Rough figures, taken from calculations and perturbed at random

Formula, Space group, Case, Theory, Result
rhombohedral lithium metatantalate, R3c, "As(i) diffusion, q = +3", approximate r²SCAN, migration barrier (in all three dimensions) 2.74 eV
GeO2, P3121, "Zn migration by the interstitial mechanism, α-quartz, charge +2", approximate r²SCAN, migration barrier (along [0 0 1]) 0.52 eV